Machine-learning estimates for possibly hypothetical materials

[ML-DFT-r2SCAN] La3NiPt2Zn3 (space group No. 189): 11 component of the elastic stiffness tensor in Voigt notation = 115 GPa
[ML-DFT-r2SCAN] InSc3Au8 (space group No. 156): 11 component of the elastic stiffness tensor in Voigt notation = 172 GPa
[ML-r2SCAN+rVV10] LaYPSe (space group No. 160): 11 component of the elastic stiffness tensor in Voigt notation = 146 GPa
[ML-DFT-r2SCAN] Ba3Zn2Si2 (space group No. 71): 11 component of the elastic stiffness tensor in Voigt notation = 64 GPa
[ML-DFT-r2SCAN] Mn6Al2V3InFe9 (space group No. 1): 11 component of the elastic stiffness tensor in Voigt notation = 228 GPa
[ML-DFT-r2SCAN] Cu2NiIrIn4 (space group No. 38): 11 component of the elastic stiffness tensor in Voigt notation = 165 GPa
[ML-DFT-r2SCAN] Ag16Mg7CdO32 (space group I-4): 11 component of the elastic stiffness tensor in Voigt notation = 192 GPa
[ML-DFT-r2SCAN] RuTa2P3 (space group No. 123): 11 component of the elastic stiffness tensor in Voigt notation = 346 GPa
[ML-DFT-r2SCAN] Sr2Pd3AuSn2 (space group P3m1): 11 component of the elastic stiffness tensor in Voigt notation = 129 GPa
[ML-r2SCAN+U] Lu5Cu3O12 (space group No. 63): 11 component of the elastic stiffness tensor in Voigt notation = 281 GPa
[ML-DFT-r2SCAN] NbRu2AsP (space group No. 107): 11 component of the elastic stiffness tensor in Voigt notation = 338 GPa
[ML-DFT-r2SCAN] Ca2SnRhN2 (space group No. 47): 11 component of the elastic stiffness tensor in Voigt notation = 198 GPa